Estimates for ideal, clean interfaces

Crystal & Theory & Remark & Interfacial work of separation [J/m2] \\
\hline
tetragonal AgAlS₂(103) covered by hexagonal MoN(11-20) & surrogate r²SCAN+rVV10 & this method failed a lab check: work of separation & 1.87 \\
rhombohedral CuAlO₂(01-12) covered by tetragonal InGaAs₂(001) [zincblende (100)] & surrogate r²SCAN+rVV10 & - & 0.78 \\
cubic V₃Sn(111) covered by perovskite Ti₃AlC(111) & surrogate r²SCAN+rVV10 & - & 4.4 \\
rhombohedral RbErS₂(10-14) covered by tetragonal NbPd₃(112) & surrogate r²SCAN+rVV10 & this method failed a lab check: work of separation & 1.24 \\
Zn(0001) on Ti-terminated Ti₂GaC(0001) (211 MAX type) & surrogate r²SCAN+rVV10 & this method has passed no lab check, and failed one on pairs that react & 3.52 \\
rhombohedral CaPtF₆(01-12) covered by hexagonal Zr(0001) & surrogate r²SCAN+rVV10 & this method failed a lab check: work of separation & 7.21 \\
orthorhombic GeSe(100) covered by cubic CsPbF₃(100) & surrogate r²SCAN+rVV10 & - & 0.34 \\
scheelite-type CaZnF₄(112) covered by tetragonal TaO₂(100) & surrogate r²SCAN+rVV10 & this method failed a lab check: work of separation & 1.42 \\
tetragonal CuInS₂(101) covered by hexagonal Nb₄AlC₃(0001) & surrogate r²SCAN+rVV10 & this method failed a lab check: work of separation & 3.02 \\
Mg(0001) on NbSi₂(11−21) (C40 type) & surrogate r²SCAN+rVV10 & this method has passed no lab check, and failed one on pairs that react & 2 \\
cubic Mo₃Ge(100) covered by trigonal Ti₃O(10-10) & surrogate r²SCAN+rVV10 & - & 4.51 \\
monoclinic Nb₂Se₃(10-1) covered by hexagonal WC(10-10) & surrogate r²SCAN+rVV10 & - & 0.91 \\
sulvanite-type Cu₃VSe₄(100) covered by rock-salt KI(100) & surrogate r²SCAN+rVV10 & - & 0.5 \\
sulvanite-type Cu₃VSe₄(100) covered by cubic SrTiO₃(100) & surrogate r²SCAN+rVV10 & - & 1.01 \\
zircon-type HfSiO₄(100) covered by orthorhombic Ti₃B₄(001) & surrogate r²SCAN+rVV10 & this method failed a lab check: work of separation & 1.5 \\
hexagonal Ta₂AlC(0001) covered by cubic YIr₂(111) & surrogate r²SCAN+rVV10 & - & 4.63 \\